A fitted model's guesses for real and hypothetical materials (not first-principles results):

ML-r2SCAN run on BaYBTeS3 (P-1), (010) surface, from the bulk band edges finished: ionization potential = 5.25 eV
ML-HSE06 run on TaAsO4 (Pc), (012) surface, from the bulk band edges finished: ionization potential = 8.13 eV
ML-r2SCAN run on Y3NiAlS7 (P63), (10-10)-oriented surface, from the bulk band edges finished: ionization potential = 5.91 eV
ML-HSE06 run on Cd2B2O5 (P-1), (001) surface, from the bulk band edges finished: ionization potential = 7.47 eV
ML-r2SCAN run on SrMo2O4 (P1), (10-1) surface, from the bulk band edges finished: ionization potential = 3.36 eV
ML-r²SCAN+rVV10 run on NbV3Sb4F40 (P-1), (001)-oriented surface, from the bulk band edges finished: ionization potential = 10.66 eV
ML-r2SCAN run on SrFeAsO (P63mc), (10-10) surface, from the bulk band edges finished: ionization potential = 4.15 eV
ML-HSE06 run on Al2SnTe (I-42d), (101)-oriented surface, from the bulk band edges finished: ionization potential = 4.91 eV
ML-r2SCAN run on NaMgH3 (R-3m), (10-14)-oriented surface, from the bulk band edges finished: ionization potential = 5.34 eV
ML-r2SCAN run on TiGaTaS6 (P42nm), (110)-oriented surface, from the bulk band edges finished: ionization potential = 6.14 eV
ML-HSE06 run on LuVO3 (Pnma), (210) surface, from the bulk band edges finished: ionization potential = 5.26 eV
ML-HSE06 run on Ba4Li2Ni6Te2S9 (Pnma), (001)-oriented surface, from the bulk band edges finished: ionization potential = 4.75 eV